ML-RPBE gives Nb4Mn3Fe(1 1 0) surface (#229) an adsorption energy of H by RPBE of -0.8 eV.